Surrogate-model predictions

Within ML-HSE06, the Be_i-Fe_i pair in m-HfO2 is found to have a binding energy (positive if they attract) (Be_i(+2) + Fe_i(0) → Be_i–Fe_i(+2)) of 0.41 eV.
Within surrogate HSE06, one Cr atom in an interstitial position as a nearest neighbour of the Si-on-Ti substitution in tetragonal SrTiO3 is found to have a binding energy (positive if they attract) (Si_Ti(0) + Cr_i(+2) → Si_Ti–Cr_i(+2)) of 0.27 eV.
Within surrogate HSE06, Na on Zr's site next to a vacancy of Zr in monoclinic ZrO2 (space group P21/c) is found to have an equilibrium binding energy at the conduction band's bottom of -1.45 eV.
Within ML-HSE06, the Cd_Ga-Li_i complex in beta-Ga2O3 (space group C2/m) is found to have a neutral complex dissociation energy of 3.89 eV.
The Mn_Al-H_i complex in wurtzite AlN (space group P63mc) was studied in estimated HSE06, where its pair binding energy at total charge 0 equals 1.31 eV.
Hafnium substituting for gallium paired with yttrium replacing a gallium atom in wurtzite GaN was studied in ML-predicted HSE06, where its binding energy associated with Hf_Ga(+1) + Y_Ga(0) → Hf_Ga–Y_Ga(+1) equals 0.07 eV.
Within ML-HSE06, the first-neighbour pair formed by As on the C sublattice and substitutional P on the C site in 4H-SiC (space group P63mc) is found to have an equilibrium binding energy at the conduction band's bottom of -0.5 eV.
Within ML-estimated HSE06, Ga substituting for Si next to a C_i interstitial in SiGe, ordered as zinc blende (the real alloy is random) is found to have a defect-pair binding energy for Ga_Si(-1) + C_i(+1) + h⁺ → Ga_Si–C_i(+1) of 0.63 eV.
Within ML-HSE06, a complex of a copper atom occupying a silicon site and an oxygen atom at an interstitial site in ZrSiO4 (space group I41/amd) is found to have a binding energy evaluated at mid-gap of 0.62 eV.
Interstitial Na next to the Ni interstitial in α-Al2O3 (space group R-3c) was studied in estimated HSE06, where its pair binding energy for a Fermi level at the conduction band's bottom equals 0.85 eV.
Cl occupying one O site in the first coordination shell of Sc at a site normally held by Ti in anatase TiO2 was studied in surrogate HSE06, where its reaction energy gain for Cl_O(+1) + Sc_Ti(-1) → Cl_O–Sc_Ti(0) equals 0.13 eV.
Within ML-predicted HSE06, interstitial C as a nearest neighbour of Ge on the Mg sublattice in rock-salt MgO is found to have a neutral complex dissociation energy of 2.27 eV.